Output of a DFT surrogate (not calculations).

With ML-r2SCAN meta-GGA, we obtain for the (111) face of ZrRu2Ga (space group #123) a work function of 4.4 eV.